Estimates, from a fitted model

# ML-estimated total thermal conductivity [W/m·K]; ML-estimated Debye temperature [K]; ML-estimated polycrystalline bulk modulus [gigapascals]; ML-estimated average atomic volume [Å³]; ML-estimated melting point [kelvins]
Sc0.72Al0.28N | 9.5 847 210 10.6 2629
Gd2Te2O | 1.45 204 55 26 1815
Cs3BiSeBr4 | 0.278 115 13 41 858
Dy3Ga4In3O15 | 6.7 452 170 12.5 2102
ZnCl | 2.77 183 18 24 563
CaPt3 [Pm-3m, cubic] | 35.9 258 170 16.7 1981
Ga3Te4 [C2/m] | 1.97 185 28 31 1000
SrCo4P2 | 4.20 384 120 14.2 1519
LaZrAs | 6.6 260 79 25 2100
Cd0.21Hg0.79Te | 1.01 141 42 34 942
PtMgP | 8.9 272 130 16.1 1415
Na3ICl2O6 | 0.97 258 24 16.6 609
AgAlB4S8 | 2.51 313 37 18.9 1004
Te0.98Se0.02 | 1.54 152 19 34 680
V2GeO5 | 5.8 540 160 10.9 1973
AlSbPt | 20.1 269 130 19.8 1464
AgScSe2 | 1.08 216 61 22 1408
Na3Hf2I11 | 0.55 110 12 39 826
Zn0.98Dy0.02O | 21.9 420 140 12.2 2084
Ag3BiTeAs2O7 | 0.59 220 58 15.7 963
SnBiCrSe4 | 0.74 194 46 25 1090
NaSi0.68Ge0.32 | 1.43 293 26 24 810
YbMg2As2 | 3.57 309 55 23 1733
CsYbSn3Se5S3 | 0.61 159 23 30 1094
Ca2.5143Sr0.4437Mn0.003Fe0.099Al1.94Si3O12 | 6.1 781 160 10.6 1898
BaSrMgAs2 [Cmc21] | 1.18 251 39 30 1506
Sr2Cd2P3 | 2.35 290 55 25 1434
Nb3MgSe6 | 2.06 268 79 21 1706
Sr4Tb2Ru2O11 | 2.41 414 140 13.8 2188
KSbTe2 | 0.80 163 24 35 913
Ta9S11 | 3.34 294 120 18.2 1927
Sr6HfS8 | 1.76 293 53 26 2089